Surrogate-model predictions

ZrB₂(101̄1) grown on YCu₅(112̄1); ML-estimated r²SCAN+rVV10; work of separation: 3.24 J/m^2
BaAg₅(0001) grown on KI(100); ML-estimated r²SCAN+rVV10 (remark: this method failed a lab check: work of separation); work of separation: 0.41 J/m^2